Compound; Space group; Theory; Result
Ca5Si3(10-11) surface; P6_3/mcm, #193; ML-r2SCAN; electron work function 2.76 eV
Ir2ZrIn(112) surface; I4/mmm, #139; ML-RPBE; RPBE-calculated hydrogen adsorption energy ΔE_H* -0.57 eV